Values estimated by a neural network for real and hypothetical materials:

ML-hybrid DFT (HSE06) predicts that Zr2Zn2IrRh (P-6m2) has a predicted band-gap energy of 0.0 eV. ML-HSE06 + spin-orbit coupling gives a MgSeTe (93.75% Te)/ZnCdTe (37.5% Zn) heterostructure grown on CdTe(001) (remark: this method failed a lab check) a valence-band offset (MgSe0.0625Te0.9375 minus Zn0.375Cd0.625Te) of -0.7 eV. ML-hybrid DFT (HSE06) gives a rhombohedral Ca3W2O9(01-12) slab (#167) (from the bulk band edges) an IP of 8.0 eV. ML-r2SCAN+rVV10 gives W0.82Ba0.18Ox glass (remark: a learned potential made the glass) a ρ of 5.6 g cm⁻³. ML-DFT (r2SCAN) gives Ru3Si7 (I-4) a predicted band-gap energy of 0.1 eV. ML-r2SCAN+rVV10 with HSE06 band edges gives monolayer MoS2 on Ru(10-11) (remark: this method failed a lab check) an n-type SBH of 0.8 eV. ML-HSEsol predicts that tetragonal Tl2MoSe4 (#121) has a static εr of 17. ML-DFT (r2SCAN) predicts that rhombohedral CaCu4P10 (#160) has an elastic shear modulus of 46 GPa. ML-r2SCAN+rVV10 gives triclinic C3H4N3ONaS3 (#2) an effective hole mass of 5 m0. an ML model of a dielectric-dependent hybrid + spin-orbit coupling predicts that a β-(Al0.375Ga0.625)2O3/β-Al1.5In0.25Ga0.25O3 heterostructure grown on β-AlGaO3(010) (remark: this method failed a lab check) has a conduction-band offset (β-Al1.5In0.25Ga0.25O3 minus β-Al0.75Ga1.25O3) of 0.1 eV. ML-HSE06 + spin-orbit coupling predicts that a ZnSTe (81.25% Te)/CdMgS (31.25% Cd) heterostructure grown on Ge(110) (remark: this method failed a lab check) has a conduction-band offset (Cd0.3125Mg0.6875S minus ZnS0.1875Te0.8125) of -0.3 eV. ML-r2SCAN with HSE06 band edges predicts that an aluminum atom occupying a magnesium lattice site in tetragonal Ca2Mg2GeSi (#99) (remark: further charges may be stable) has a (0/1+) CTL above the VBM of 0.5 eV. ML-r2SCAN+rVV10 gives CsKZn2Sb2 (P-3m1) an effective hole mass of 0.3 m0. ML-r2SCAN+rVV10 predicts that the (100) face of monoclinic (B3As4H16)(BF4) (#8) has a specific surface energy of 0.1 J/m^2. ML-DFT (r2SCAN) predicts that triclinic MgTlCl4 (#1) has an average electron effective mass of 2.0 m0. ML-hybrid DFT (HSE06) predicts that tetragonal ZnAlCrO4 (#91) has a predicted band-gap energy of 5.1 eV. ML-DFT-PBEsol predicts that trigonal Mn3AlIn2Pt (#164) has a bulk resistivity at room temperature of 40 micro-ohm cm. ML-r2SCAN+rVV10 predicts that tetragonal O8SiMg5 (#82) has a predicted band-gap energy of 3.1 eV. ML-r2SCAN+rVV10 gives the MnAgS4 homobilayer (remark: this method failed a lab check) a work of adhesion (Wad) of 0.40 J/m^2. ML-DFT (r2SCAN) predicts that BaZn4Ca (C2/m) has a bulk elastic modulus of 36 GPa. ML-DFT (r2SCAN) gives a triclinic Lu4Ta12O35S(010) slab (#1) a specific surface energy of 1.1 J/m^2. ML-r2SCAN+rVV10 predicts that Bi2Mo2Pd3Pt9Au (Imm2) has a plasma energy of 3.2 eV. ML-hybrid DFT (HSE06) predicts that trigonal Cs3Mg2HgF9 (#164) has an electronic contribution to the dielectric constant of 2.3. ML-r2SCAN+rVV10, without spin-orbit coupling, over all directions predicts that monoclinic TmN5 (#11) has an average electron effective mass of 1.0 m0. ML-r2SCAN+rVV10 with HSE06 band edges predicts that ScB2(0001) on top of ZnAl2O4(110) (remark: this method failed a lab check) has an n-type SBH of 1.9 eV. ML-DFT (r2SCAN) gives Mo/V site exchange in triclinic V5Mo2Cr2 (#2) (charge: 0) a formation energy of a close antisite pair of -0.1 eV. ML-DFT (r2SCAN) gives tetragonal TiV2Ge2 (#139) a formation energy per atom of -0.4 eV per atom. ML-DFT (r2SCAN) predicts that orthorhombic CrIn10Cu4Ni2Mo2 (#63) has a predicted band-gap energy of 0.0 eV. ML-r2SCAN with HSE06's shift gives silicon strontium oxynitride glass (Si0.94Sr0.06O1.181N0.506) (remark: a learned potential made the glass; this method failed a lab check) a predicted Eg (Tauc) of 5.4 eV. an ML model of a dielectric-dependent hybrid + spin-orbit coupling gives a β-(Al0.375Ga0.625)2O3/β-(Al0.75Ga0.25)2O3 heterostructure grown on β-Al1.25Ga0.75O3(−201) (remark: this method failed a lab check) a conduction-band offset (β-Al1.5Ga0.5O3 minus β-Al0.75Ga1.25O3) of 0.7 eV. ML-DFT (r2SCAN) predicts that monoclinic Pd2Zn3Al2 (#12) has a bulk elastic modulus of 127 GPa. ML-DFT (r2SCAN) gives monoclinic Ca2Pd2Cd (#15) an elastic shear modulus of 24 GPa.